| crystal | symmetry | case | theory | surface energy [J/m2] |
|---|---|---|---|---|
| (110)-oriented intermetallic Pd12CuAg3 surface | P4/mmm | - | ML-r²SCAN | 1.57 |
| K2Ca3Y3Cu4As3S9 | P-1 | (001) surface | ML-r2SCAN+rVV10 | 0.38 |
| CsLi2AlO3 | Ama2 | (110) surface | ML-r²SCAN | 0.63 |
| (111)-oriented Ti2(CN2)N2 surface | P21/c | - | ML-r²SCAN | 0.81 |